# Learned estimates of DFT results for materials that may not exist

Compound & Space group & Functional & Remark & Estimated E$_{gap}$ [eV] \\
\hline
monoclinic dirubidium molybdate & - & ML-r2SCAN & - & 5.0 \\
Ag3GaSiO5 & P4/n & ML-r2SCAN & - & 0.9 \\
ZnGa$_6$Sc & P$\bar{6}$m2 & ML-r2SCAN & - & 0.0 \\
Gd(SH)$_2$Br & P2$_1$/m & ML-r²SCAN+rVV10 & - & 2.5 \\
In$_4$Ga$_4$Se & I4/mmm & ML-r2SCAN & - & 0.0 \\
K$_3$PaGe$_2$Te$_6$ & C2/m & ML-TASK & - & 1.5 \\
CaZr3Ta4 & I4/mmm & ML-r²SCAN+rVV10 & - & 0.0 \\
Sm$_2$Y$_3$HfIn$_3$Te$_{12}$ & Cm & ML-r²SCAN+rVV10 & 4f levels left out & 0.2 \\
Cs2LiBi & Cmcm & ML-r²SCAN+rVV10 & - & 0.9 \\
In$_5$Fe$_7$O$_{17}$ & Cmcm & ML-r²SCAN+U & - & 0.3 \\
AcLaBe$_6$Zn$_6$O$_{15}$ & C2/c & ML-r2SCAN & - & 3.3 \\
Nb$_3$CrMn$_2$C & P3m1 & ML-r2SCAN & - & 0.0 \\